Machine-learning estimates, not calculations

ML-estimated r2SCAN+rVV10 run on Im-3m Li(111) on Pm-3m Ti3InN(111) finished: interface separation energy = 1.97 J m-2
ML-estimated r2SCAN+rVV10 run on Pd(001) on LaGaO3(120) (orthorhombic perovskite structure) (remark: this method failed a lab check: a work of adhesion's change between two substrates) finished: work of interfacial separation per unit area = 1.42 J m-2
ML-estimated r2SCAN+rVV10 run on hexagonal MoTe₂(0001) covered by cubic YRh₂(111) (remark: this method failed a lab check: work of separation) finished: interface separation energy = 1.54 J m-2
ML-estimated r2SCAN+rVV10 run on hexagonal ZnS(0001)A covered by cubic CaF₂(111) finished: interface separation energy = 0.31 J m-2
ML-estimated r2SCAN+rVV10 run on cubic SrZrO₃(100) covered by tetragonal AcOBr(001) finished: interface separation energy = 0.37 J m-2
ML-estimated r2SCAN+rVV10 run on tetragonal LaOCl(001) covered by tetragonal Mo₂N(001) (remark: this method failed a lab check: work of separation) finished: interface separation energy = 0.75 J m-2
ML-estimated r2SCAN+rVV10 run on Pm-3m YbIn(111) on R-3m NaScO2(10-14) (remark: this method failed a lab check: work of separation) finished: interface separation energy = 0.79 J m-2
ML-estimated r2SCAN+rVV10 run on P63/mmc MnSb(10-11) on P-1 Fe3Al2Si3(001) (remark: this method failed a lab check: work of separation) finished: interface separation energy = 2.54 J m-2
ML-estimated r2SCAN+rVV10 run on P63/mmc V2AlC(0001) on Pnma GeSe(100) (remark: this method failed a lab check: work of separation) finished: interface separation energy = 2.86 J m-2
ML-estimated r2SCAN+rVV10 run on cubic Mo(100) covered by hexagonal Be(0001) finished: interface separation energy = 4.25 J m-2
ML-estimated r2SCAN+rVV10 run on P63/mmc V2AlC(0001) on I4/mcm Nb5Ge3(101) finished: interface separation energy = 4.67 J m-2
ML-estimated r2SCAN+rVV10 run on cubic GeTe(100) covered by orthorhombic LaOS(201) finished: interface separation energy = 0.83 J m-2